Rough figures, taken from calculations and perturbed at random

monoclinic HfO2 [No. 14], pair made of a Ba-on-Hf substitution and a Lu-on-Hf substitution (Ba(Hf)–Lu(Hf)) | approximate HSE06 hybrid DFT (remark: the host may rearrange around Ba_Hf–Lu_Hf(0); the host may rearrange around Ba_Hf(+1); a lower state of Ba_Hf(+1) may be missing) | association energy ((Ba(Hf)–Lu(Hf)) (q = 0) formed from Ba(Hf) (q = +1) + Lu(Hf) (q = -1), positive means attraction) 0.29 eV
α-Al2O3 [R-3c], Ga on Al's site next to a vacancy of Al | approximate HSE06 hybrid DFT (remark: Ga_Al–v_Al can rearrange into a lower defect; v_Al can rearrange into a lower defect) | association energy (EF = Ev + Eg/2, positive means attraction) 0.32 eV
4H-SiC, pair made of a F-on-C substitution and a Si vacancy defect (F(C)–Vac(Si)) | approximate HSE06 hybrid DFT | (2−/3−) charge transition level above the VBM 2.52 eV
baddeleyite (ZrO2), pair made of a Nb-on-Zr substitution and a Si-on-Zr substitution (Nb(Zr)–Si(Zr)) | approximate HSE06 hybrid DFT (remark: some electrons of Si_Zr(-2) may be the host's own) | association energy (n-type limit, EF = Ec, positive means attraction) -0.09 eV
wurtzite GaN, pair made of a Sn-on-Ga substitution and H in an interstitial position (Sn(Ga)–H(i)) | approximate HSE06 hybrid DFT | association energy (n-type limit, EF = Ec, positive means attraction) 0.53 eV